Calculated results with some random noise added

monoclinic HfO2 in P21/c, F on O's site next to La on Hf's site
functional: approximate HSE
(0/2−) defect level above the top of the valence band: 5.15 eV

4H-SiC in P6_3mc, No. 186, As_Si–Sc_Si
functional: approximate HSE
Eb (energy released on pairing) for neutral pair from neutral constituents: 2.51 eV

α-quartz SiO2 in P3221, Hf on Si's site next to Zr on Si's site
functional: approximate HSE
Eb (energy released on pairing) for neutral pair from neutral constituents: -0.36 eV

monoclinic ZrO2, Ta_Zr–V_O
functional: approximate HSE
Eb (energy released on pairing) for neutral pair from neutral constituents: 0.68 eV

cubic Y2O3, Hf_Y–N_O
functional: approximate HSE
(+/0) defect level above the top of the valence band: 2.18 eV

ZnTe, P_Te–H_i
functional: approximate HSE
Eb (energy released on pairing) for neutral pair from neutral constituents: 2.85 eV

CaF2 in Fm-3m, He migration by the interstitial mechanism, fluorite-type, charge 0
functional: approximate HSE
energy barrier for three-dimensional migration: 1.76 eV

GaAs, Ga_As–Zn_Ga
functional: approximate HSE
Eb (energy released on pairing) for Ga_As (q = -1) + Zn_Ga (q = -1) → (Ga_As–Zn_Ga) (q = -2): 0.35 eV

Si, Zn_Si
functional: approximate HSE
(0/−) defect level above the top of the valence band: 0.54 eV

hexagonal La2O3 in P-3m1, No. 164, V_La-mediated B_La diffusion, -3 charge state
functional: approximate r²SCAN
E_mig within the (0 0 1) plane: 1.45 eV

sinoite (Si2N2O), F_O–N_O
functional: approximate HSE
remark: the host may rearrange around F_O(0)
Eb (energy released on pairing) for neutral pair from neutral constituents: 3.19 eV

anatase TiO2 in I41/amd, Y on Ti's site next to Y on Ti's site
functional: approximate HSE
Eb (energy released on pairing) for EF at the CBM: 0.05 eV

InGaZnO4 in P2/m, No. 10, Hf_In–F_i, an ordered alloy
functional: approximate HSE
remark: the host may rearrange around Hf_In–F_i(+1); Hf_In–F_i can rearrange into a lower defect
(+/0) defect level above the top of the valence band: 0.78 eV

ordered Hf0.5Zr0.5O2 in Pc, No. 7, Sc_Hf–Sr_Hf, an ordered alloy
functional: approximate HSE
remark: the host may rearrange around Sc_Hf–Sr_Hf(+2); the host may rearrange around Sr_Hf(+2)
Eb (energy released on pairing) for Sc_Hf (q = 0) + Sr_Hf (q = +2) → (Sc_Hf–Sr_Hf) (q = +2): 0.46 eV

C in Fd-3m, No. 227, Mg_C
functional: approximate HSE
(0/−) defect level below the bottom of the conduction band: 3.26 eV

cubic Sc2O3, Mg_Sc–N_O
functional: approximate HSE
Eb (energy released on pairing) for Mg_Sc (q = -1) + N_O (q = +1) → (Mg_Sc–N_O) (q = 0): 0.86 eV

hafnon (HfSiO4), B_Si–H_i
functional: approximate HSE
Eb (energy released on pairing) for EF at the CBM: -0.99 eV

α-Al2O3 in R-3c, No. 167, Cl_O–Zn_Al
functional: approximate HSE
remark: at or just beyond a band edge in HSE06
(0/2−) defect level above the top of the valence band: 8.17 eV

wurtzite GaN in P63mc, C on N's site next to Sc on Ga's site
functional: approximate HSE
remark: the host may rearrange around C_N(+3)
Eb (energy released on pairing) for C_N (q = +3) + Sc_Ga (q = 0) → (C_N–Sc_Ga) (q = +3): 0.73 eV

beta-Ga2O3 in C2/m, No. 12, C_O–Zr_Ga
functional: approximate HSE
Eb (energy released on pairing) for C_O (q = 0) + Zr_Ga (q = +1) → (C_O–Zr_Ga) (q = +1): -0.03 eV

rhombohedral LaAlO3 in R-3c, Mg on Al's site next to N on O's site
functional: approximate HSE
(−/2−) defect level above the top of the valence band: 2.19 eV

bromellite (BeO), B_Be–V_O
functional: approximate HSE
remark: B_Be–v_O can rearrange into a lower defect
Eb (energy released on pairing) for B_Be (q = +1) + V_O (q = +2) → (B_Be–V_O) (q = +3): -1.15 eV

rutile SnO2 in P4_2/mnm, No. 136, Al_Sn–N_O
functional: approximate HSE
Eb (energy released on pairing) for Al_Sn (q = -1) + N_O (q = 0) → (Al_Sn–N_O) (q = -1): 0.49 eV

wurtzite AlN in P63mc, Ca on Al's site next to interstitial H
functional: approximate HSE
Eb (energy released on pairing) for Ca_Al (q = -1) + H_i (q = -1) → (Ca_Al–H_i) (q = -2): 0.06 eV

Ge, Zn_i migration, +2 charge state
functional: approximate HSE
energy barrier for three-dimensional migration: 0.01 eV

bixbyite In2O3 in Ia-3, No. 206, Ge_In–Ti_In
functional: approximate HSE
Eb (energy released on pairing) for EF at the CBM: -0.51 eV

zircon (ZrSiO4), N_O–Y_Zr
functional: approximate HSE
(−/2−) defect level above the top of the valence band: 3.2 eV

zinc-blende ZnSe in F-43m, N on Se's site next to interstitial H
functional: approximate HSE
Eb (energy released on pairing) for EF at the VBM: 1.86 eV

beta-Si3N4 in P63/m, Mg on Si's site next to a vacancy of N
functional: approximate HSE
Eb (energy released on pairing) for neutral pair from neutral constituents: 5.15 eV